Machine-learning estimates for known or invented materials

Crystal	Space group	Functional	Result
monoclinic Lu14Hf2GePb8O43	C2/c	ML-r²SCAN shifted to the HSE06 gap	η_max of an ideal 0.5 μm thick solar cell (direct transitions only) 4.9 %
rhombohedral ordered Sn0.125Si0.875C	R3m	ML-r2SCAN	Young's modulus E 423 GPa
C10H14B2Br4MnN2O4	P-1	ML-r²SCAN+rVV10	linear pressure coefficient of E_g -64 meV/GPa
tetragonal BiV3Te	P4/nmm	ML-r2SCAN	absolute spin polarisation at the Fermi level 0.9 %